Surrogate-model predictions

compound & symmetry & case & functional & migration energy [eV] \\
\hline
Ge & Fd-3m & Co substituting Ge and migrating via a Ge vacancy carrying total charge +2, diamond-cubic & ML-estimated HSE06 & 1.01 \\